ML-r2SCAN predicts that rhombohedral Y-Rh-Au-Al compound Y2RhAuAl4 (R3) has a Young's modulus (Y) of 139 GPa.
ML-r2SCAN+rVV10 with HSE06 band edges predicts that V_Te in triclinic Ba2Mg6BeZn3Te12 (P-1) (in the growth that favours it most) (remark: further charges may be stable) has a defect formation energy ΔHD,q (q = -1, EF = EV) of 4.3 eV.